Estimated by a model fitted to DFT

Crystal  Symmetry  Case  Theory  Remark  Result
2H-moly disulfide  -  complex formed by a substitutional P impurity at the S site and a substitutional Mn impurity at the Mo site (PS–MnMo)  ML-estimated HSE06  shallow levels aren't counted  trap level Et − Ev (0/1-) 0.99 eV
ZnO (zinc monoxide)  -  complex formed by a substitutional Sr impurity at the Zn site and a substitutional C impurity at the O site (SrZn–CO)  ML-predicted HSE06  shallow levels aren't counted  trap depth Ec − Et (0/1-) 0.55 eV
zincblende Si0.5Ge0.5  -  complex formed by a Ge vacancy and a substitutional O impurity at the Ge site (VGe–OGe), chemically ordered alloy  ML-estimated HSE06  -  association energy (isolated defects minus complex) for n-type limit, EF = Ec 1.36 eV
Ge (germanium)  -  complex formed by a Cu interstitial and a substitutional Ba dopant (Cu_{i}–Ba_{Ge})  surrogate HSE06  -  association energy (isolated defects minus complex) for neutral defects 0.97 eV
β-Si3N4  P63/m  Y on Si's site next to a vacancy of Si  surrogate HSE06  shallow levels aren't counted  trap level Et − Ev (2-/3-) 2.55 eV
monoclinic ordered Hf0.5Zr0.5O2  Pc, no. 7  complex formed by a substitutional B impurity at the Zr site and a substitutional Al impurity at the Hf site (BZr–AlHf), chemically ordered alloy  ML-HSE06  -  association energy (isolated defects minus complex) for Al_{Hf}^{1-} + B_{Zr}^{3-} ⇌ (Al_{Hf}–B_{Zr})^{4-} 0.04 eV
Si (elemental silicon)  -  complex formed by a Si self-interstitial and a Mn interstitial (Si_{i}–Mn_{i})  estimated HSE06  -  association energy (isolated defects minus complex) for Mn_{i}^{0} + Si_{i}^{0} ⇌ (Mn_{i}–Si_{i})^{0} 2.36 eV
beta-gallium sesquioxide  C2/m, no. 12  complex formed by a substitutional Y impurity at the Ga site and a substitutional S impurity at the O site (YGa–SO)  estimated HSE06  -  association energy (isolated defects minus complex) for EF = Ev + Eg/2 -0.36 eV
alpha-tin(II) oxide  -  complex formed by a substitutional S impurity at the O site and a substitutional K impurity at the Sn site (SO–KSn)  ML-predicted HSE06  -  association energy (isolated defects minus complex) for K_{Sn}^{1-} + S_{O}^{0} + h⁺ ⇌ (K_{Sn}–S_{O})^{0} 0.28 eV
GaN (gallium mononitride)  -  complex formed by a Cr interstitial and a substitutional I impurity at the N site (Cr_{i}–I_{N})  estimated HSE06  -  association energy (isolated defects minus complex) for p-type limit, EF = Ev -2.16 eV
CuAu-type In0.5Ga0.5As  -  complex formed by a substitutional Zn impurity at the Ga site and a substitutional Si impurity at the In site (ZnGa–SiIn), chemically ordered alloy  surrogate HSE06  -  association energy (isolated defects minus complex) for Si_{In}^{1+} + Zn_{Ga}^{1-} ⇌ (Si_{In}–Zn_{Ga})^{0} 0.32 eV
θ-Al2O3  C2/m  As on Al's site next to S on O's site  surrogate HSE06  -  association energy (isolated defects minus complex) for n-type limit, EF = Ec 1.05 eV
rutile tin(IV) oxide  -  diffusion of Sn-site Re via Sn vacancies, q = -3  ML-estimated r2SCAN  -  migration barrier 3.67 eV
MgO (magnesium monoxide)  -  complex formed by a Mn interstitial and a substitutional Lu impurity at the Mg site (Mn_{i}–Lu_{Mg})  surrogate HSE06  -  association energy (isolated defects minus complex) for n-type limit, EF = Ec 0.88 eV
cubic BN (boron nitride)  F-43m, no. 216  complex formed by a substitutional Mg impurity at the B site and a substitutional C impurity at the B site (MgB–CB)  ML-predicted HSE06  shallow levels aren't counted  trap level Et − Ev (1+/0) 0.14 eV
4H-SiC  P63mc  Bi on Si's site next to F on Si's site  ML-predicted HSE06  -  association energy (isolated defects minus complex) for Bi_{Si}^{1+} + F_{Si}^{0} ⇌ (Bi_{Si}–F_{Si})^{1+} 1.22 eV